A fitted model's guesses for possibly hypothetical materials (not simulated directly).

When CuHf$_3$InIrRhSb$_2$ (space group P3m1, trigonal) is calculated with ML-DFT (r2SCAN), the heat of formation is -0.78 eV per atom.

When a β-Al$_{1.5}$In$_{0.25}$Ga$_{0.25}$O$_3$/β-Al$_{0.75}$In$_{0.25}$GaO$_3$ heterostructure, pseudomorphic on β-Al$_{0.25}$Ga$_{1.75}$O$_3$(010) is calculated with an ML model of a dielectric-dependent hybrid + spin-orbit coupling (remark: this method failed a lab check), the valence band offset of β-Al$_{1.5}$In$_{0.25}$Ga$_{0.25}$O$_3$ with respect to β-Al$_{0.75}$In$_{0.25}$GaO$_3$ is -0.21 eV.

When Li$_3$O$_{13}$Tl$_3$W$_2$Zn$_3$ (space group P$\bar{1}$, triclinic) is calculated with ML-r²SCAN+rVV10, the heat of formation is -1.85 eV per atom.

We ran ML-r²SCAN with HSE06 band edges on substitutional zinc on the tungsten site (Zn$_{W}$) in Ag$_3$Cl$_6$Na$_3$O$_6$W$_2$ (space group R$\bar{3}$, rhombohedral) (remark: further charges may be stable) and found that its E(0/-) - E$_{VBM}$ is 1.05 eV.